Surrogate-model predictions

[surrogate HSE06] silicon, Cl_i defect and K at an interstitial site side by side (remark: shallow levels aren't counted): ε(+1/0) referenced to the valence band edge = 0.91 eV
[surrogate HSE06] MgO (Fm-3m), one Be atom in place of a host Mg atom and N substituting for O on neighbouring sites (remark: shallow levels aren't counted): transition level above valence band (+1/0) = 1.46 eV
[ML-estimated HSE06] HfO2 (Pca21), first-neighbour pair formed by the Sc-on-Hf substitution and Mo substituting for Hf (remark: shallow levels aren't counted): thermodynamic 0/-1 level above the valence band = 3.41 eV
[ML-predicted HSE06] monoclinic ZrO2, Al-on-Zr substitution and the Cu_i defect side by side (remark: shallow levels aren't counted): position of the 0/-2 level above the VBM = 4.89 eV
[ML-estimated HSE06] zinc-blende GaP (F-43m), nearest-neighbour pair of substitutional Y on the Ga site and one Cl atom in an interstitial position (remark: shallow levels aren't counted): transition level for +1/0 relative to the VBM = 1.1 eV
[ML-estimated HSE06] hafnon, HfSiO4, single Al atom replacing Hf next to the Cl-on-O substitution (remark: shallow levels aren't counted): E(+2/+1) − E_VBM = 0.2 eV
[ML-predicted HSE06] 4H-SiC, In substituting for Si and the Sc_Si substitutional defect side by side (remark: shallow levels aren't counted): (0/-1) level measured from the valence band maximum = 0.44 eV
[ML-predicted HSE06] zinc-blende ZnS, interstitial F next to interstitial H (remark: shallow levels aren't counted): thermodynamic charge transition level (0/-2) from the valence band = 2.9 eV
[ML-HSE06] hexagonal La2O3, Hf-on-La substitution directly beside one C atom in place of a host O atom (remark: shallow levels aren't counted): +3/+1 charge-state transition energy above the VBM = 2.98 eV
[ML-predicted HSE06] zircon, ZrSiO4, complex of As on the O site and Sn substituting for Zr (remark: shallow levels aren't counted): +2/+1 thermodynamic level (from VBM) = 1.89 eV
[ML-estimated HSE06] HfZrO4 (Pc), Al at a Zr site next to Ba substituting for Zr, an ordered alloy (remark: shallow levels aren't counted): transition level for -1/-3 relative to the VBM = 2.09 eV
[ML-HSE06] rutile GeO2 (P42/mnm), Be in place of one Ge atom next to substitutional Y on the Ge sublattice (remark: shallow levels aren't counted): 0/-1 level relative to the VBM = 0.99 eV
[surrogate HSE06] theta-Al2O3 (C2/m), complex of arsenic in place of one oxygen atom and sulfur on the oxygen site (remark: shallow levels aren't counted): +3/+2 charge-state transition energy above the VBM = 1.12 eV
[ML-HSE06] zinc-blende GaSb, complex of substitutional Sr on the Ga sublattice and interstitial Mn (remark: shallow levels aren't counted): transition level above valence band (+1/0) = 0.32 eV
[surrogate HSE06] hexagonal BN, Ag occupying one B site next to the F_N substitutional defect (remark: shallow levels aren't counted): +1/0 level relative to the VBM = 2.14 eV
[estimated HSE06] zinc-blende GaAs, complex of As at a Ga site and an extra, interstitial Li atom (remark: shallow levels aren't counted): +3/+2 level relative to the VBM = 0.08 eV